Approximate values from a learned model for real and hypothetical materials:

ML-r²SCAN run on Ga3IrCo2 in No. 221 finished: enthalpy of formation = -0.27 eV/atom
ML-optB86b-vdW run on RbTe8Ir3S2 in P-3m1 finished: enthalpy of formation = -0.27 eV/atom
ML-r2SCAN+U+rVV10 run on GaCo6O8 in No. 71 finished: enthalpy of formation = -1.39 eV/atom
ML-r²SCAN run on Cu5Al8N8 in No. 156 finished: enthalpy of formation = -0.99 eV/atom
ML-r²SCAN run on Ca2RuIn in R3m finished: enthalpy of formation = -0.15 eV/atom
ML-r²SCAN run on SrSe2O7 in No. 14 finished: enthalpy of formation = -1.29 eV/atom
ML-HSEsol run on Si3ScInSn3 in No. 19 finished: enthalpy of formation = -0.10 eV/atom
ML-r²SCAN run on Ca2CuTe5Pd9 in No. 136 finished: enthalpy of formation = -0.57 eV/atom
ML-r²SCAN run on Au3Ag5Ge2 in No. 11 finished: enthalpy of formation = 0.04 eV/atom
ML-r²SCAN run on PdNiCuSc5 in No. 150 finished: enthalpy of formation = -0.38 eV/atom
ML-r2SCAN+rVV10 run on In2Nb in No. 70 finished: enthalpy of formation = -0.04 eV/atom
ML-HSE06 run on CrLiBr4 in No. 13 finished: enthalpy of formation = -1.25 eV/atom
ML-r²SCAN run on Ir2InSr3O9 in No. 194 finished: enthalpy of formation = -1.97 eV/atom
ML-r²SCAN run on Sn2PtLa in No. 8 finished: enthalpy of formation = -0.90 eV/atom
ML-r²SCAN run on RuTi2La10Ca2 in No. 44 finished: enthalpy of formation = 0.03 eV/atom
ML-r2SCAN+rVV10 run on MnOClF in No. 19 finished: enthalpy of formation = -1.78 eV/atom
ML-r²SCAN run on GaTi4SiN2 in No. 187 finished: enthalpy of formation = -1.31 eV/atom
ML-r2SCAN+rVV10 run on (H3O)HSO4 in P21/c finished: enthalpy of formation = -1.20 eV/atom
ML-r²SCAN run on Pt2Y in No. 71 finished: enthalpy of formation = -1.13 eV/atom
ML-r²SCAN run on Ga2Pd8P in No. 123 finished: enthalpy of formation = -0.54 eV/atom
ML-r2SCAN+U run on V3Al2AgO12 in No. 15 finished: enthalpy of formation = -2.29 eV/atom
ML-PBEsol run on CuSbSIn in No. 160 finished: enthalpy of formation = -0.16 eV/atom
ML-r²SCAN run on Ru2NiTi2S2N in No. 1 finished: enthalpy of formation = -0.89 eV/atom
ML-r²SCAN run on Tb2TiGa4Sn2GePd2 in No. 35 finished: enthalpy of formation = -0.63 eV/atom